All results below come from a machine-learned surrogate that estimates what the named method would give; none is a calculation or measurement. Some random noise has been added.

Based on ML-r²SCAN, the interface segregation energy for Zn on a host lattice site at the interface between VSi2 (CrSi2 type) and Ge (001) (remark: an idealized interface) is estimated at -1.3 eV.
Our ML-r²SCAN estimate of the segregation energy (dopant energy at the best interface site minus that inside the semiconductor) for an interstitial Fe atom sitting between the PtSn2 (relaxed from COD 1539835) film and the Si (001) surface (remark: an idealized interface) is about -1.3 eV.
As for Zr on Ge's site next to interstitial C in zinc-blende SiGe (F-43m, an ordered alloy), the E_bind (energy released on pairing) for neutral pair from neutral constituents with ML-HSE comes out at about 2.7 eV.
The ML-HSE data give the pair binding energy for neutral defects (isolated defects minus complex) for substitutional bromine on the arsenic site adjacent to a carbon interstitial defect in zinc blende aluminium arsenide (F-43m) as about 2.0 eV.
